Surrogate-model predictions

estimated r²SCAN+rVV10 run on Fd-3m LaRu2(110) on P-4m2 AlGaAs2(100) [zincblende (110)] (remark: this method failed a lab check: work of separation) finished: work of separation = 2.43 J/m²